Rough figures, taken from calculations and perturbed at random

approximate HSE06 predicts that the Sr_Hf substitutional defect and an extra Li atom between lattice sites on neighbouring sites in baddeleyite-type HfO2 (remark: the host may rearrange around Sr_Hf(0)) has a binding energy in the neutral charge state of 4.45 eV.